# Properties predicted by machine learning for real and hypothetical materials

Sc4Se5 in C2/c was studied in ML-r2SCAN+rVV10, where its heat of formation equals -1.97 eV per atom.

Within ML-r2SCAN+rVV10, TlInO$_{2}$ in P2$_{1}$2$_{1}$2$_{1}$ is found to have a heat of formation of -1.36 eV per atom.

RhCuZnGa in F$\bar{4}$3m was studied in ML-DFT (r2SCAN), where its heat of formation equals -0.34 eV per atom.

Within ML-DFT (r2SCAN), Zr5CBi3 in P63/mcm is found to have a heat of formation of -0.55 eV per atom.

SrPt$_{4}$P$_{6}$ in C2/c was studied in ML-r2SCAN+rVV10, where its heat of formation equals -0.93 eV per atom.

Within ML-r2SCAN+rVV10, InAgTe$_{2}$S$_{2}$ in P3m1 is found to have a heat of formation of -0.22 eV per atom.

Sr$_{6}$N$_{3}$I$_{2}$Br in R3 was studied in ML-hybrid DFT (HSE06), where its heat of formation equals -1.21 eV per atom.

Al$_{3}$Ga in Pm$\bar{3}$m was studied in ML-DFT (r2SCAN), where its heat of formation equals 0.08 eV per atom.